{"formula": "InN₃O₉", "sg": "Cc", "xc": "ML-DFT-r2SCAN", "high-frequency dielectric constant ε_∞ (r2SCAN)": 2.41}